{"formula": "Sn2MnBaSe4", "sg": "No. 10", "xc": "ML-r2SCAN+rVV10", "estimated band gap [eV]": 0.58}